Estimated by a model fitted to DFT

{"compound": "hexagonal lanthanum sesquioxide", "space_group": "P-3m1", "system": "H–Cl defect pair (Hᵢ–Cl(O))", "method": "ML-predicted HSE06", "association energy for neutral defects (energy released on pairing) [eV]": 3.57}